Near room temperature, the ML-estimated volume per atom of Nd3Ge2ClO8 is 15.52 Å³.
The material of interest, Tl13H5I2F2 [P21/c, No. 14], has an ML-estimated atomic volume Ω of 25.0 Å³ per atom.